formula	symmetry	system	method	remark	result
As₄Co₃KRu₄	P4/nmm, tetragonal	(111) surface plane	an ML model of the study of adsorption in HSE06+D4 (starting from r2SCAN's structures)	-	hydrogen adsorption energy E_ads at the HSE06-D4 level -0.87 eV
Mn2AgTe4	Fd-3m	-	ML-r2SCAN	-	incompressibility 51.8 GPa
BaCd₁₁S₄Te₈	P1, triclinic	-	ML-r2SCAN+rVV10	-	G 12.6 GPa
N₂NbSm	P6₃/mmc, hexagonal	(213̄0) surface plane	ML-r2SCAN	-	work function 2.73 eV
amorphous Ge28P11Te61	-	-	ML-r2SCAN+rVV10	a learned potential made the glass	Young's modulus (Y) 22.9 GPa
Cd₂STe	P3m1, trigonal	-	ML-r2SCAN+rVV10	-	G 13.5 GPa
GeInP₃Zn	Cm, monoclinic	antisite Zn on the In sublattice	ML-r2SCAN+rVV10 with HSE06 band edges	further charges may be stable	ε(-1/0) − Ev 0.03 eV
fluorite-structured NiSi₂(111) with a V(110) overlayer	-	-	ML-r2SCAN+rVV10	this method failed a lab check	work of separation 4.03 J/m2
two-layer HfNBr (bulk space group 59)	-	-	ML-r2SCAN+rVV10	this method failed a lab check	work of separation 0.254 J/m2
Hf₄₀Sb₂₇Se₃₃ glass	-	-	ML-r2SCAN with HSE06's shift	a learned potential made the glass; this method failed a lab check	predicted Tauc bandgap Eg 1.80 eV
NiO₁₀Ti₄	P2₁, monoclinic	Br-on-O substitution, in the growth environment that most promotes this defect	ML-r2SCAN+rVV10 with HSE06 band edges	further charges may be stable	defect formation enthalpy with the Fermi energy at midgap 2.49 eV
SiGe(001) contacted by ZrNi₂Ga	-	-	ML-r2SCAN with HSE06 band edges	this method failed a lab check	φBn 0.51 eV
SnO₂-SiO₂-ZnO glass (30 mol% SiO₂ and 26 mol% ZnO, balance SnO₂)	-	-	ML-r2SCAN+rVV10	a learned potential made the glass	mass density (ρ) 5.01 g/cm3
amorphous Zr76Sr13Mg11	-	-	ML-r2SCAN	a learned potential made the glass; the modulus is about 15% above a fully relaxed glass's	Young's modulus (Y) 46.8 GPa
Ge(110) contacted by GdSi	-	-	ML-r2SCAN with HSE06 band edges	this method failed a lab check; 4f levels left out	φBn 0.51 eV
Ca₃Mn₈O₁₆Sr	P2₁, monoclinic	-	ML-HSE06	-	G 70 GPa
cubic CoSi₂(111)/orthorhombic MgB₇(011) stack	-	-	ML-r2SCAN+rVV10	this method failed a lab check	work of separation 2.99 J/m2
GaH₄LiO₄	Pbca, orthorhombic	-	ML-r2SCAN	-	hole effective mass mp* 11.8 m₀
AsISe	Pnma, orthorhombic	-	ML-r2SCAN+rVV10	without LO-TO splitting	highest Γ-point phonon frequency 258 cm^-1
Br₅I₃Pb₄	P3m1, trigonal	-	ML-r2SCAN+rVV10	-	ΔHf -0.89 eV/atom
F₁₈In₄Mn₂RbW	C2/m, monoclinic	-	ML-r2SCAN+U	-	CBM effective mass 0.94 m₀
amorphous Si52Al48 oxynitride with 23% N	-	-	ML-HSE06	a learned potential made the glass	predicted band gap (tail states included) 4.60 eV
Ba₂CoO₆Te	C2/c, monoclinic	-	ML-GW (G₀W₀@r2SCAN)	-	predicted bandgap 2.53 eV
In₀.₇₅Ga₀.₂₅As/MgS₀.₆₈₇₅Se₀.₃₁₂₅ heterostructure grown on In₀.₃₇₅Al₀.₆₂₅As(001)	-	-	ML-HSE06+SOC	this method failed a lab check	ΔEv (first layer relative to the second layer) 2.14 eV